These calculated values have been blurred a little, so none is exact.

The approximate r2SCAN value of the minimum energy found with respect to the nearest pair for charge +2 and defect–defect distance 4.7 Å for fluorine incorporated on the oxygen sublattice adjacent to gallium incorporated on the magnesium sublattice in magnesium monoxide (MgO) is -0.12 eV.
Approximate r2SCAN puts the minimum energy found with respect to the nearest pair for charge 0 and defect–defect distance 3.49 Å for Mg on Ti's site next to a vacancy of O in rutile TiO2 (P42/mnm) (remark: sensitive to the host's soft mode) at about 0.2 eV.
Question: For oxygen incorporated on the nitrogen sublattice adjacent to zinc incorporated on the gallium sublattice in gallium mononitride (GaN), what is the minimum energy found with respect to the nearest pair for charge 0 and defect–defect distance 4.54 Å in approximate r2SCAN? Answer: about 0.50 eV.
For fluorine incorporated on the oxygen sublattice adjacent to sulfur incorporated on the oxygen sublattice in zinc monoxide (ZnO), the minimum energy found with respect to the nearest pair for charge +1 and defect–defect distance 4.56 Å at the approximate r2SCAN level of theory is -0.12 eV.
Approximate r2SCAN predicts the minimum energy found with respect to the nearest pair for charge -3 and defect–defect distance 4.23 Å for carbon incorporated on the oxygen sublattice adjacent to yttrium incorporated on the zirconium sublattice in hafnium zirconate (HfZrO4) (Pc, ordered alloy structure) to be about -0.6 eV.
Applied to tin incorporated on the gallium sublattice adjacent to a gallium vacancy in gallium mononitride (GaN), approximate r2SCAN gives the minimum energy found with respect to the nearest pair for charge -2 and defect–defect distance 4.5 Å as about 0.5 eV.
Result for gallium incorporated on the aluminum sublattice adjacent to yttrium incorporated on the aluminum sublattice in aluminium nitride (AlN), approximate r2SCAN level, minimum energy found with respect to the nearest pair for charge 0 and defect–defect distance 4.37 Å: 0.0 eV.
